Surrogate-model predictions

Q: What does estimated HSE06 give for a complex of a C_O substitution and a Co interstitial in beta-Ga2O3 (C2/m)?
A: The binding energy (positive if they attract) (C_O(-2) + Co_i(+1) → C_O–Co_i(-1)) is 1.51 eV.

Q: What does surrogate HSE06 give for a single C atom replacing B immediately neighbouring one Na atom in an interstitial position in h-BN (P63/mmc) (remark: shallow levels aren't counted)?
A: The location of ε(+1/0) above the valence band edge is 3.52 eV.